* Ba<sub>3</sub>Ag<sub>3</sub>GaTe<sub>6</sub> (P-3): ML-r2SCAN+rVV10 incompressibility 36.1 GPa
* Y<sub>15</sub>Co<sub>6</sub>Si<sub>10</sub>Sn<sub>9</sub> (Amm2): ML-r2SCAN (remark: without LO-TO splitting) highest optical phonon frequency at Γ 370 cm-1